# Approximate values from a learned model for real and hypothetical materials (not calculations)

Crystal & Symmetry & Case & Theory & Remark & Result \\
\hline
Sc2PtGa2 & P4/mbm & (100) surface & ML-r2SCAN meta-GGA & - & workfunction 3.76 eV \\
cubic ScSb2 & #221 & - & ML-r2SCAN+rVV10 & - & average linear thermal expansion coefficient at 300 K 15.6 ×10⁻⁶ K⁻¹ \\
ScB12(100) [Fm-3m] deposited on Cu2SiS3(010) [Cc] & - & - & ML-r2SCAN+rVV10 with HSE06 band edges & this method failed a lab check & φBn 1.50 eV \\
tetragonal LaScRuGe2 & #119 & - & ML-r2SCAN meta-GGA & - & bare plasma frequency ωpl 2.85 eV \\